{"formula": "monoclinic Ni₃RhZn₄", "sg": "Pm", "case": "(011) surface", "xc": "ML-RPBE", "E_ads of CO (RPBE) [eV]": -1.7}
{"formula": "hexagonal Ag₃SmTe₄", "sg": "P-6", "case": "(20-21) surface", "xc": "an ML model of the study of adsorption in HSE06 (starting from r2SCAN+rVV10's structures)", "sulfur adsorption energy calculated with the HSE06 hybrid functional [eV]": 0.0}
{"formula": "orthorhombic Sr₂PtHf₂", "sg": "Cmc2₁", "case": "(130) surface", "xc": "ML-RPBE", "DFT-RPBE adsorption energy E_ads of O [eV]": -3.1}
{"formula": "tetragonal Ga₂AlP₃", "sg": "I-4m2", "case": "(100) surface", "xc": "an ML model of the study of adsorption in HSE06+D4 (starting from r2SCAN's structures)", "HSE06+D4 adsorption energy of hydrogen [eV]": 0.3}
{"formula": "orthorhombic Eu₂Fe₃CoSi₄", "sg": "Fddd", "case": "(001) surface", "xc": "ML-RPBE", "E_ads of COOH (RPBE) [eV]": -1.4}
{"formula": "MgNiAg2", "sg": "Cmcm", "case": "(111) surface", "xc": "an ML model of the study of adsorption in HSE06+D4 (starting from r2SCAN+rVV10's structures)", "HSE06+D4 adsorption energy of oxygen [eV]": -0.2}
{"formula": "orthorhombic Gd₂Ir₂Nb", "sg": "Immm", "case": "(001) surface", "xc": "ML-RPBE", "E_ads of OH (RPBE) [eV]": -1.8}
{"formula": "monoclinic YTaO₄", "sg": "C2/c", "case": "(010) surface", "xc": "an ML model of the study of adsorption in HSE06+D4 (starting from r2SCAN+rVV10's structures)", "adsorption energy E_ads of CO calculated using HSE06 with the D4 dispersion correction [eV]": -0.4}
{"formula": "tetragonal Ba₄Ni₄Sn₄Pt₃", "sg": "P4/nmm", "case": "(001) surface", "xc": "ML-RPBE", "E_ads of CO (RPBE) [eV]": -0.7}
{"formula": "tetragonal PdZn", "sg": "I4₁/amd", "case": "(116) surface", "xc": "an ML model of the study of adsorption in HSE06+D4 (starting from r2SCAN's structures)", "HSE06+D4 adsorption energy of hydrogen [eV]": -0.3}
{"formula": "Pd8BiP2", "sg": "C2/m", "case": "(31-1) surface", "xc": "ML-RPBE", "DFT-RPBE adsorption energy E_ads of H [eV]": -0.2}
{"formula": "monoclinic Ba₂Pd₆ZnAs", "sg": "C2/m", "case": "(20-1) surface", "xc": "ML-RPBE", "DFT-RPBE adsorption energy E_ads of O [eV]": 0.4}
{"formula": "Cr3NB4", "sg": "Pmmm", "case": "(101) surface", "xc": "ML-r2SCAN meta-GGA", "adsorption energy E_ads of S at the r2SCAN level [eV]": -2.0}
{"formula": "tetragonal Cd₂ZrF₈", "sg": "I-42m", "case": "(111) surface", "xc": "ML-r2SCAN meta-GGA", "ΔE_ads(CO) at the r²SCAN level [eV]": -0.5}
{"formula": "hexagonal Ti₃Se₄", "sg": "P6₃/m", "case": "(10-10) surface", "xc": "an ML model of the study of adsorption in HSE06+D4 (starting from r2SCAN's structures)", "HSE06+D4 adsorption energy of hydrogen [eV]": -1.5}
{"formula": "orthorhombic CaLa₃Ga₂Pd₂", "sg": "Pmmn", "case": "(102) surface", "xc": "ML-BEEF-vdW, on RPBE's structures", "E_ads(N) from BEEF-vdW [eV]": -1.9}